Learned estimates of DFT results for materials that may not exist (not first-principles results)

Crystal; Space group; Functional; ρ_0 × λ [×10⁻¹⁶ Ω m²]
ScRh₂Si₂; P4/nmm; ML-r²SCAN; 13.7
ordered Hf₀.₅Ti₀.₅Bi₂; Pmmm; ML-r²SCAN; 30.9
ordered Mg₁.₂Zn₁.₈PdO₇; P4/mmm; ML-r²SCAN; 42.4
Ba₂B₂Cu₂Fe₂O₁₁; P4mm; ML-r2SCAN+U; 155
V2MnPdC; P4/mmm; ML-r²SCAN; 13.4
Sr7Ta6O21; R-3; ML-r²SCAN; 59.7
Ru2Ir3; R-3m; ML-r²SCAN; 5.22
YMg₂Ga₆; P6/mmm; ML-r²SCAN; 12.0
NiPd₅Cu₂; Pbam; ML-r²SCAN; 11.0
CoMg3; P63/mmc; ML-r²SCAN; 21.0
Hf2V3Ge; R-3m; ML-r²SCAN; 19.9
SrPt2Zn; R-3m; ML-r²SCAN; 19.8
MnSnSe₃; P2₁/m; ML-r2SCAN+rVV10; 45.1
La₂CuGe₆; Amm2; ML-r²SCAN; 26.3
ScMg₆Sb₂; P4/mmm; ML-r²SCAN; 18.7
TmGe3Sb3Pd12Pt; Fmm2; ML-r²SCAN; 23.4